Ga₀.₈₇₅In₀.₁₂₅Sb/AlSb₀.₉₃₇₅As₀.₀₆₂₅ heterostructure, coherently strained to (001)-oriented In₀.₆₂₅Al₀.₃₇₅As
functional: ML-HSE06 + SOC
remark: this method failed a lab check
valence band offset ΔEv (positive if lower in AlAs₀.₀₆₂₅Sb₀.₉₃₇₅): 0.56 eV

Dy₁₂ScSb₄₅ (space group #160)
functional: ML-r2SCAN
bulk modulus K: 54 GPa

Sc2NbO4(AsO4) (space group I-4m2), As and Nb on each other's sites, charge: 0
functional: ML-r2SCAN
energy required to interchange two atoms on nearby lattice sites: 0.70 eV

GeS2 (space group P42/nmc), Sb on Ge's site
functional: ML-HSE06
remark: further charges may be stable
(0/-) CTL above the VBM: 1.40 eV